RbSiPS4 (space group P2_1/c, #14), at a temperature of 300 K | ML-DFT-r2SCAN | phonon frequency at which cumulative κ_lat reaches 50% of the total: 38.9 cm^-1
Y7HoGePt7Se28 (space group P3m1, #156) | ML-DFT-r2SCAN | maximum polar LO phonon wavenumber: 265 cm^-1
lithium actinium lead selenide Li21Ac2PbSe7 (space group P2_1/c, #14) | ML-DFT-r2SCAN | maximum phonon frequency: 426 cm^-1
Cs2Co3Nb2O10H2 (space group C2/m, #12) | ML-r2SCAN+U | specific heat cv at 298 K: 0.445 J/g·K
Ra2OS (space group Cmc21) | ML-r2SCAN with spin–orbit coupling | spin-orbit-induced spin splitting in the valence band: 13.73 meV
HfTiMo2 (space group P63/mmc) | ML-DFT-r2SCAN | λ at the reflectance dip: 465 nm
AgCoFe2Se2O9 (space group P-1, #2) | ML-r2SCAN+U and HSE06 | reflectance R (hν < Eg): 0.116
barium cadmium antimonide BaCd3Sb3 (space group P6_3/m, #176) | ML-r2SCAN+rVV10 | absorption cross section per particle volume (C_abs/V) for a small sphere immersed in water, 700 to 1350 nm: 6.94 μm²/μm³